Crystal	Method	Specific mass [g/cm^3]
a-Si0.78Sc0.22O1.42N0.31	an ML model of a learned potential	2.66
amorphous Si40Y30La30 oxynitride with 22% N	an ML model of a learned potential	4.77
a-Sc0.71Y0.29O0.75N0.5	an ML model of a learned potential	4.26
a-Ge31Si14Sb13Se42 (at.%)	an ML model of a learned potential	4.35